Output of a DFT surrogate for known or invented materials (not first-principles results)

an ML model of a dielectric-dependent hybrid + spin-orbit coupling run on LaScO3/SrSn0.5Ti0.5O3 interface, (001) orientation, at the in-plane lattice constant of SrSnO3 (remark: this method failed a lab check) finished: VBO (first layer − the second layer) = 0.23 eV
ML-r2SCAN+rVV10 run on glassy LaSiZrOx (La:Si:Zr = 51:28:21) (remark: a learned potential made the glass) finished: per-atom formation energy = -3.57 eV atom⁻¹